Learned estimates of DFT results (not first-principles results)

Crystal, Symmetry, System, Functional, Remark, Result
Yb3Si5 on an AlGaSb2(001) substrate, -, -, ML-DFT-r2SCAN, -, interface energy 0.4 J m⁻²
thallium gadolinium molybdenum oxide (TlGdMo2O8), "P-3m1, #164", -, ML-r2SCAN+rVV10, -, modulus of rigidity (G) 15 GPa
α-Pt2Si(101)/c-BN(100) contact, -, -, ML-r2SCAN+rVV10 with HSE06 band edges, this method failed a lab check, Schottky barrier to the conduction band 4.0 eV
cubic Xe(100)/tetragonal WSi2(001) interface, -, -, ML-r2SCAN+rVV10, this method failed a lab check, interfacial work of separation 0.2 J m⁻²
Mg3Sc2Ti3N8, Cmcm, -, ML-DFT-r2SCAN, -, predicted band-gap energy 0.3 eV
Fe(110) on matlockite-structured LaOCl(001), -, -, ML-r2SCAN+rVV10, this method failed a lab check, interfacial work of separation 0.7 J m⁻²
double perovskite Ba2ScSbO6, -, "K_Ba defect, under the most favorable growth conditions for the defect", ML-r2SCAN with HSE06 band edges, further charges may be stable, defect formation enthalpy with the Fermi energy at midgap -0.8 eV
Ti2N2H, "Imma, #74", -, ML-DFT-r2SCAN, -, electrical resistivity at 300 K 30 μΩ cm
barium strontium yttrium sulfide (BaSrY2S5), "Pbam, #55", -, ML-DFT-r2SCAN, -, predicted band-gap energy 2.0 eV
BaSiN2, "Cmce, #64", "C_N defect, under the most favorable growth conditions for the defect", ML-r2SCAN with HSE06 band edges, further charges may be stable, defect formation enthalpy with the Fermi energy at midgap 1.1 eV
Zn2SeS, "I-42d, #122", -, ML-r2SCANh, -, total (electronic + ionic) dielectric constant 9
two-layer VTiS4 slab, -, -, ML-r2SCAN+rVV10, this method failed a lab check, work of adhesion 0.34 J m⁻²
cesium bismuth antimonide (Cs4BiSb3), "P-1, #2", -, "ML-HSE06 with spin-orbit coupling where it matters, averaged at 300 K, over all directions", -, average hole effective mass (HSE06) 1.6 m0
K4Rb2Pu3U3O18, Pm, -, ML-DFT-HSE06, -, clamped-ion dielectric permittivity ε(∞) 3.8
Na6ZnZr3Si2O8(VO4)4, P1, (100) surface, ML-r2SCAN+rVV10, -, E_surf 0.8 J m⁻²
Mn6W5Ga intermetallic, "Immm, #71", -, ML-DFT-r2SCAN, -, unscreened plasma frequency 2.8 eV
Ag3SbSe4, "I-42m, #121", -, ML-r2SCAN+rVV10, -, unscreened plasma frequency 0.7 eV
gold indium hafnium oxide (AuInHfO5), "P2_1, #4", -, ML-DFT-HSE06, -, clamped-ion dielectric permittivity ε(∞) 4.7
calcium platinum rhodium oxide (CaPtRhO6), "P-31c, #163", (0001) facet, ML-DFT-r2SCAN, -, electron work function 5.7 eV
Sr3In2O7, Ccce, -, ML-DFT-r2SCAN, -, formation energy per atom -2.2 eV/atom
zirconium copper selenide (Zr2CuSe4), "Fd-3m, #227", -, ML-DFT-HSE06, -, predicted band-gap energy 0.0 eV
CaGa2Si2As2, R-3m, -, "ML-r2SCAN+rVV10, without spin-orbit coupling, over all directions", -, effective mass of electrons 0.3 m0
cubic Ar(100)/cubic SrS(100) interface, -, -, ML-r2SCAN+rVV10, this method failed a lab check, interfacial work of separation 0.1 J m⁻²
Pb(001) on V-ended SrVO3(001) (cubic perovskite structure), -, -, ML-r2SCAN+rVV10, this method failed a lab check, interfacial work of separation 0.6 J m⁻²